A fitted model's guesses for possibly hypothetical materials (not first-principles results):

When Mg2CdGeS4 [Pna21] is calculated with ML-r2SCAN, the highest infrared intensity among the vibrational modes is 463 km/mol.